Predictions of a model fitted to DFT for known or invented materials.

Compound	Symmetry	Case	Theory	Remark	Result
Cr3Fe3Co2Rh4	Pmmm	-	ML-r2SCAN	-	unscreened plasma frequency 3.62 eV
interface of CaHfO3 with SrSn0.5Hf0.5O3, strained to BiSc0.25Lu0.75O3 (001)	-	-	an ML model of a dielectric-dependent hybrid+SOC	this method failed a lab check	conduction band step from CaHfO3 to SrHf0.5Sn0.5O3 -0.13 eV
CaSO3 (calcium sulphite)	P21/c	(100)-oriented surface, from the bulk band edges	ML-HSE06	-	IP 6.97 eV
LaVO4 (lanthanum orthovanadate)	I41/a	vacancy on the La sublattice (v_{La})	an ML model of the study of a defect (r²SCAN, against HSE06's band edges)	further charges may be stable	formation energy of the defect with the Fermi level at mid-gap, under growth conditions that favour it 2.84 eV